Neural-network predictions for possibly hypothetical materials (not simulated directly)

At the ML-r²SCAN + spin-orbit coupling level, PrHoTeF4 (#166) shows a valence spin splitting coefficient α of 0.0000 eV Å.

According to ML-r²SCAN + spin-orbit coupling, Sr6As2PC (P21/c) has a valence spin splitting coefficient α of 0.0000 eV Å.

According to ML-r²SCAN + spin-orbit coupling, ordered Zn2Si0.25Sn0.75S4 (#2) has a valence spin splitting coefficient α of 0.0025 eV Å.

At the ML-r²SCAN + spin-orbit coupling level, Fr8Y6HfMo6O33 (#186) shows a valence spin splitting coefficient α of 0.0548 eV Å.

At the ML-r²SCAN + spin-orbit coupling level, Li2SrSiSe4 (#121) shows a valence spin splitting coefficient α of 0.0930 eV Å.

According to ML-r²SCAN + spin-orbit coupling, POBr3 (#62) has a valence spin splitting coefficient α of 0.0000 eV Å.

According to ML-r²SCAN + spin-orbit coupling, Cs4HfO4 (Ibam) has a valence spin splitting coefficient α of 0.0000 eV Å.

At the ML-r²SCAN + spin-orbit coupling level, In3SeI7 (#140) shows a valence spin splitting coefficient α of 0.0000 eV Å.

At the ML-r²SCAN + spin-orbit coupling level, GeF4 (#68) shows a valence spin splitting coefficient α of 0.0000 eV Å.

According to ML-r²SCAN + spin-orbit coupling, Cs3Li2AlSi2O8 (#64) has a valence spin splitting coefficient α of 0.0000 eV Å.

At the ML-r²SCAN + spin-orbit coupling level, Ba2AgP (#166) shows a valence spin splitting coefficient α of 0.0000 eV Å.

According to ML-r²SCAN + spin-orbit coupling, Pb2GaNbO6 (#14) has a valence spin splitting coefficient α of 0.0000 eV Å.